Machine-learning estimates, not calculations

film of TaNi3 (001) on LaAsTe (100); ML-predicted r2SCAN+rVV10 (remark: this method failed a lab check: work of separation); work of separation 2.25 J/m²
film of Nb2GaC (0001) on Nb2AlC (0001); ML-predicted r2SCAN+rVV10; work of separation 5.9 J/m²
film of Ti (0001) on TaSi2 (0001); ML-predicted r2SCAN+rVV10; work of separation 4.84 J/m²
film of Bi (01-12) on ZrTe (11-20); ML-predicted r2SCAN+rVV10; work of separation 1.18 J/m²
film of FeNi (001) on Dy (0001); ML-predicted r2SCAN+rVV10; work of separation 3.37 J/m²
film of CrSb (0001) on LaCu2 (0001); ML-predicted r2SCAN+rVV10; work of separation 3 J/m²
Fm-3m NiSi2(111) on Pm-3n V3Si(100); ML-predicted r2SCAN+rVV10; work of separation 3.6 J/m²
film of PrSF (001) on MgGeP2 (110); ML-predicted r2SCAN+rVV10; work of separation 0.7 J/m²